Properties predicted by machine learning for real and hypothetical materials (not calculations).

Q: What does ML-r²SCAN+rVV10 give for Zn$_{2}$SnP$_{2}$Rh$_{2}$Se$_{10}$ (C2, monoclinic) (remark: without LO-TO splitting)?
A: The highest zone-center phonon frequency is 440 cm⁻¹.

Task: estimate the ML-HSE06 + SOC result for a ZnO/Ga$_{0.4375}$Al$_{0.5625}$N heterostructure on GaN(10$\bar{1}$0) (remark: this method failed a lab check).
Answer: hole barrier from the first layer into the second 0.40 eV

Task: estimate the ML-DFT (r2SCAN) result for the (111) surface plane of Ca$_{2}$Y$_{3}$U$_{3}$Ir$_{8}$Rh$_{8}$ (P2$_{1}$/m, monoclinic).
Answer: work function 3.64 eV

Task: estimate the ML-r²SCAN+rVV10 result for a neutral yttrium vacancy in CdYS$_{2}$ (R$\bar{3}$m, rhombohedral) (μ_Y at the Y-rich limit).
Answer: formation energy 2.90 eV

Task: estimate the ML-r²SCAN+rVV10 result for N$_{7}$H$_{6}$O$_{2}$P$_{5}$ (P2$_{1}$, monoclinic).
Answer: mean electron effective mass 1.59 electron masses

Task: estimate the ML-r²SCAN and r²SCAN+rVV10 result for SrSn(H$_{2}$PO$_{2}$)$_{6}$ (R$\bar{3}$, rhombohedral).
Answer: electronic permittivity 2.52

Q: What does ML-DFT (r2SCAN) give for a neutral Ni vacancy in Ca3Pt2Ni3 (P-62m) (Ni-rich)?
A: The formation energy is 0.20 eV.

Q: What does ML-DFT (r2SCAN) give for ZnMnVN3 (C2221) (at 300 K)?
A: The isotopically pure lattice thermal conductivity is 25.8 W/(m K).